Neural-network predictions for materials that may not exist (not calculations):

Crystal & Method & Remark & n-type Schottky barrier height [eV] \\
\hline
Ru (0001)/GaTe monolayer junction & ML-r2SCAN+rVV10 with HSE06 band edges & this method failed a lab check & 0.7 \\
Al (100)/GaS monolayer junction & ML-r2SCAN+rVV10 with HSE06 band edges & this method failed a lab check & 0.8 \\
monolayer antimonene on Pt3Sn(111) & ML-r2SCAN+rVV10 with HSE06 band edges & this method failed a lab check & 0.8 \\
Zn (0001)/GeSe monolayer junction & ML-r2SCAN+rVV10 with HSE06 band edges & this method failed a lab check & 0.8 \\
CuZn (110)/PtSe$_{2}$ monolayer junction & ML-r2SCAN+rVV10 with HSE06 band edges & this method failed a lab check & 0.9 \\
Zn (10$\bar{1}$0)/PbI$_{2}$ monolayer junction & ML-r2SCAN+rVV10 with HSE06 band edges & this method failed a lab check & 0.0 \\
AuAl$_{2}$ (111)/MoSi$_{2}$N$_{4}$ monolayer junction & ML-r2SCAN+rVV10 with HSE06 band edges & this method failed a lab check & 0.4 \\
Ga (010)/SnS monolayer junction & ML-r2SCAN+rVV10 with HSE06 band edges & this method failed a lab check & 0.9 \\